Estimates for ideal, clean interfaces

{"formula": "I-42m V3S (110)/P4/nmm SrHCl (001)", "xc": "ML-r2SCAN+rVV10", "remark": "this method failed a lab check: work of separation", "ideal work of separation [J/m²]": 0.45}
{"formula": "Cmce CoGe2(201) on I4/mcm Zr2Ni(211)", "xc": "ML-r2SCAN+rVV10", "ideal work of separation [J/m²]": 3.48}
{"formula": "Pm-3m NbO (100)/Cmcm TiSi2 (001)", "xc": "ML-r2SCAN+rVV10", "ideal work of separation [J/m²]": 3.4}
{"formula": "Fd-3m ZrMo2 (111)/Cmcm ScGe (010)", "xc": "ML-r2SCAN+rVV10", "ideal work of separation [J/m²]": 3.45}
{"formula": "Im-3m Cs(110) on Pnma Ca2Ge(100)", "xc": "ML-r2SCAN+rVV10", "remark": "this method failed a lab check: work of separation", "ideal work of separation [J/m²]": 0.34}
{"formula": "Ccce AuSn4 (010)/Pm-3m Cu3Au (111)", "xc": "ML-r2SCAN+rVV10", "ideal work of separation [J/m²]": 1.77}
{"formula": "Pm-3m CuAu3 (110)/P6_3/mmc Er (10-10)", "xc": "ML-r2SCAN+rVV10", "ideal work of separation [J/m²]": 3.76}
{"formula": "P6_3mc GaN (11-20)/P-3m1 Ba3MgNb2O9 (0001)", "xc": "ML-r2SCAN+rVV10", "ideal work of separation [J/m²]": 1.29}
{"formula": "P-6m2 NbN(10-10) on Imma BaPbO3(121)", "xc": "ML-r2SCAN+rVV10", "remark": "this method failed a lab check: work of separation", "ideal work of separation [J/m²]": 1.98}
{"formula": "R-3m Bi (01-12)/Fm-3m Li3Sb (110)", "xc": "ML-r2SCAN+rVV10", "remark": "this method failed a lab check: work of separation", "ideal work of separation [J/m²]": 0.65}
{"formula": "Fm-3m ScAs(100) on Fm-3m SnTe(111)", "xc": "ML-r2SCAN+rVV10", "remark": "this method failed a lab check: work of separation", "ideal work of separation [J/m²]": 0.52}
{"formula": "R-3m Ti5Al2C3 (0001)/I-42m Cu2HgSiTe4 (103)", "xc": "ML-r2SCAN+rVV10", "remark": "this method failed a lab check: work of separation", "ideal work of separation [J/m²]": 3.02}
{"formula": "P4/nmm PrOI(001) on Pm-3m BaSnO3(100)", "xc": "ML-r2SCAN+rVV10", "ideal work of separation [J/m²]": 0.37}
{"formula": "trigonal boria-type B2O3 (01−11)–Re (0001) interface", "xc": "ML-r2SCAN+rVV10", "remark": "this method failed a lab check: a work of adhesion's change between two substrates", "ideal work of separation [J/m²]": 0.59}
{"formula": "Pm-3m VRh3 (100)/Pm-3m LaPd3 (100)", "xc": "ML-r2SCAN+rVV10", "ideal work of separation [J/m²]": 4.45}
{"formula": "I4/mmm MoSi2(101) on R-3m Ba2PCl(0001)", "xc": "ML-r2SCAN+rVV10", "remark": "this method failed a lab check: work of separation", "ideal work of separation [J/m²]": 0.6}